compound, theory, remark, result
monolayer GaTe on Rh(100), ML-r2SCAN+rVV10, -, work of adhesion W_adh for rigid separation 1.6 J m-2
ZnSe(001) covered by MnNi3, ML-r2SCAN with HSE06 band edges, this method failed a lab check, φBn 1.3 eV
interface between Pt(001) and SiO2(101) (α-cristobalite structure), ML-r2SCAN+rVV10, this method failed a lab check, separation work 0.4 J m-2
I-42d MgGeP2(110) on Pcca BiGaO3(001), ML-r2SCAN+rVV10 with HSE06 band edges, -, valence band offset ΔEv (positive if lower in BiGaO3) 1.6 eV